Machine-learning estimates, not calculations

Calculations on Ir(111) on Mo2C(110) (ζ-Fe2N structure) with surrogate r2SCAN+rVV10 (remark: this method has passed no lab check, and failed one on pairs that react) yield a work of separation of 4.65 J/m².

Calculations on P-3m1 PtTe2(0001) on I4/mcm W2B(211) with surrogate r2SCAN+rVV10 yield a work of separation of 1.85 J/m².

With surrogate r2SCAN+rVV10, we obtain for a Mg(0001)/RhSi(110) stack (remark: this method has passed no lab check, and failed one on pairs that react) a work of separation of 2.01 J/m².

Calculations on an YPt2(110)/Mo5Si3(110) stack with surrogate r2SCAN+rVV10 yield a work of separation of 3.78 J/m².